Estimates, from a fitted model

# ML-estimated mean atomic volume [Å³ per atom]; ML-estimated highest optical phonon frequency [cm⁻¹]; ML-estimated characteristic Debye temperature [kelvins]; ML-estimated formation enthalpy [eV/at.]
ErH6Br3N2 15.5, 2759, 202, -0.98
TlBi3PdS6 25, 328, 178, -0.38
BaNi9Sn4 15.4, 269, 280, -0.30
H9C3SeF 9.9, 3311, 234, -0.27
ZnGeO3 10.1, 715, 491, -1.94
LiMg4P3O12 10.6, 1173, 688, -2.96
HfPb 23, 123, 169, -0.28
Hg2Ir 21, 172, 172, 0.07